{"formula": "ZrRh3 on InP(001)", "xc": "ML-DFT-r2SCAN", "interface energy [J/m²]": -0.3}
{"formula": "amorphous Ge35S45Te20", "xc": "ML-r2SCAN with HSE06's shift", "remark": "a learned potential made the glass; this method failed a lab check", "predicted Tauc gap [eV]": 1.1}
{"formula": "rhombohedral Rb9In5As8", "sg": "R3", "case": "(41-50) slab", "xc": "ML-r2SCAN+rVV10", "ionization energy [eV]": 2.7}
{"formula": "monoclinic KPrSiSe4", "sg": "P2_1", "xc": "ML-r2SCAN and r2SCAN+rVV10", "static dielectric constant": 10}
{"formula": "Ni(111) on Mg-ended KMgF3(001) (cubic perovskite structure)", "xc": "ML-r2SCAN+rVV10 with HSE06 band edges", "electron barrier [eV]": 4.7}
{"formula": "ZrRu2/F-terminated diamond(110) metal-semiconductor junction", "xc": "ML-r2SCAN with HSE06 band edges", "remark": "this method failed a lab check", "electron barrier [eV]": 0.7}
{"formula": "hexagonal TaCrB4", "sg": "P6/mmm", "case": "(10-10) slab", "xc": "ML-RPBE", "adsorption energy of H by RPBE [eV]": -0.6}
{"formula": "Cs4Na3SbO6", "sg": "P-43n", "case": "Na migration by the vacancy mechanism, charge: 1, path: the easiest", "xc": "ML-r2SCAN on a learned potential's paths", "migration barrier [eV]": 0.7}
{"formula": "TiZn2/4H-SiC(000-1) metal-semiconductor junction", "xc": "ML-DFT-r2SCAN", "interface energy [J/m²]": 1.2}
{"formula": "monolayer MoSe2 on PdBi2", "xc": "ML-r2SCAN+rVV10 with HSE06 band edges", "remark": "this method failed a lab check", "electron barrier [eV]": 0.4}
{"formula": "YMgZr3InCoPt", "sg": "P-4m2", "xc": "ML-DFT-r2SCAN", "formation energy [eV per atom]": -0.5}
{"formula": "YMg11Ag", "sg": "C2/m", "case": "(010) surface", "xc": "ML-RPBE", "adsorption energy of Cl by RPBE [eV]": -2.1}
{"formula": "orthorhombic perovskite-structured YAlO3(100)–TiAl(101) interface", "xc": "ML-r2SCAN+rVV10 with HSE06 band edges", "electron barrier [eV]": 2.7}
{"formula": "trigonal Mg2Zn3Pd4Au6", "sg": "P-31c", "xc": "ML-DFT-r2SCAN", "shear modulus [GPa]": 32}
{"formula": "trigonal barium tetragermanate", "sg": "P321", "case": "substitutional Ti impurity at the Ge site", "xc": "an ML model of the study of a defect (r2SCAN, against HSE06's band edges, with one trapped carrier's self-interaction removed)", "remark": "further charges may be stable", "defect's formation energy in mid-gap, under the growth that favours it [eV]": 0.2}
{"formula": "a-Si31.8Ta1.3O66.9", "xc": "an ML model of a learned potential", "density [g/cm³]": 2.4}